Values estimated by a neural network for possibly hypothetical materials (not first-principles results)

Calculations on a-Zr–Ta–O (20.8 at.% Zr, 10.7 at.% Ta and 68.5 at.% O) with ML-r2SCAN+rVV10 (remark: a learned potential made the glass) yield a mass per unit volume of 6.48 g/cm3.
Calculations on a-Si–Al–Zr–Hf–O (26.24 at.% Si, 4.43 at.% Al, 2.73 at.% Zr, 0.68 at.% Hf and 65.93 at.% O) with ML-r2SCAN+rVV10 (remark: a learned potential made the glass) yield a mass per unit volume of 2.59 g/cm3.
Calculations on a-SbTeS (atomic ratio Sb:Te:S = 12:62:26) with ML-r2SCAN+rVV10 (remark: a learned potential made the glass) yield a mass per unit volume of 5.13 g/cm3.
Calculations on ZrCoNiSi amorphous alloy (atomic ratio Zr:Co:Ni:Si = 38:35:17:10) with ML-r2SCAN meta-GGA (remark: a learned potential made the glass) yield a mass per unit volume of 7.46 g/cm3.
Calculations on amorphous Al41Ta46Zr13 with ML-r2SCAN meta-GGA (remark: a learned potential made the glass) yield a mass per unit volume of 9.87 g/cm3.
Calculations on amorphous Si75Ni15B10 oxide with ML-r2SCAN+rVV10 (remark: a learned potential made the glass) yield a mass per unit volume of 2.40 g/cm3.
Calculations on a-Si–Al–O–N (24.7 at.% Si, 12.7 at.% Al, 50.7 at.% O and 11.9 at.% N) with ML-r2SCAN+rVV10 (remark: a learned potential made the glass) yield a mass per unit volume of 2.65 g/cm3.
Calculations on a-Zn–Al–B–O (21.7 at.% Zn, 16.9 at.% Al, 5.8 at.% B and 55.7 at.% O) with ML-r2SCAN+rVV10 (remark: a learned potential made the glass) yield a mass per unit volume of 4.05 g/cm3.
Calculations on a-Ta–Ga–In–Zr–O (19 at.% Ta, 4.8 at.% Ga, 4.4 at.% In, 3.5 at.% Zr and 68.3 at.% O) with ML-r2SCAN+rVV10 (remark: a learned potential made the glass) yield a mass per unit volume of 7.08 g/cm3.
With ML-r2SCAN+rVV10, we obtain for a-Hf–La–Si–O–N (22 at.% Hf, 7.8 at.% La, 7.5 at.% Si, 46.4 at.% O and 16.3 at.% N) (remark: a learned potential made the glass) a mass per unit volume of 7.66 g/cm3.
With ML-r2SCAN+rVV10, we obtain for amorphous Si69La28Zr3 oxynitride with 12% N (remark: a learned potential made the glass) a mass per unit volume of 3.85 g/cm3.
Calculations on WFeLa amorphous alloy (atomic ratio W:Fe:La = 65:29:6) with ML-r2SCAN meta-GGA (remark: a learned potential made the glass) yield a mass per unit volume of 15.04 g/cm3.
With ML-r2SCAN+rVV10, we obtain for amorphous B39Ga32Al29 oxide (remark: a learned potential made the glass) a mass per unit volume of 3.37 g/cm3.
Calculations on a-Zr–Hf–B–O (25 at.% Zr, 5.8 at.% Hf, 3 at.% B and 66.2 at.% O) with ML-r2SCAN+rVV10 (remark: a learned potential made the glass) yield a mass per unit volume of 6.01 g/cm3.
Calculations on amorphous W52B36La12 with ML-r2SCAN meta-GGA (remark: a learned potential made the glass) yield a mass per unit volume of 12.85 g/cm3.
Calculations on amorphous Nb42Ta24Ti18Te16 oxide with ML-r2SCAN+rVV10 (remark: a learned potential made the glass) yield a mass per unit volume of 5.27 g/cm3.
With ML-r2SCAN meta-GGA, we obtain for a-NiCuB (atomic ratio Ni:Cu:B = 37:21:42) (remark: a learned potential made the glass) a mass per unit volume of 7.35 g/cm3.
Calculations on a-Zr–Si–W–Ge–O (14 at.% Zr, 9.8 at.% Si, 4.8 at.% W, 3.2 at.% Ge and 68.3 at.% O) with ML-r2SCAN+rVV10 (remark: a learned potential made the glass) yield a mass per unit volume of 4.40 g/cm3.
Calculations on a-W–Si–B–O (14 at.% W, 12.8 at.% Si, 2.3 at.% B and 70.9 at.% O) with ML-r2SCAN+rVV10 (remark: a learned potential made the glass) yield a mass per unit volume of 4.02 g/cm3.
With ML-r2SCAN+rVV10, we obtain for a-ZnTeSe (atomic ratio Zn:Te:Se = 29:42:29) (remark: a learned potential made the glass) a mass per unit volume of 5.21 g/cm3.
Calculations on a-W–Ca–Y–O (16.5 at.% W, 11.3 at.% Ca, 4.5 at.% Y and 67.6 at.% O) with ML-r2SCAN+rVV10 (remark: a learned potential made the glass) yield a mass per unit volume of 5.37 g/cm3.
Calculations on amorphous Hf66Al22Si12 oxynitride with 46% N with ML-r2SCAN+rVV10 (remark: a learned potential made the glass) yield a mass per unit volume of 8.06 g/cm3.
With ML-r2SCAN meta-GGA, we obtain for FeCoNbB amorphous alloy (atomic ratio Fe:Co:Nb:B = 52:28:16:4) (remark: a learned potential made the glass) a mass per unit volume of 8.16 g/cm3.
With ML-r2SCAN+rVV10, we obtain for amorphous B51Sn19Se19Pb11 (remark: a learned potential made the glass) a mass per unit volume of 5.66 g/cm3.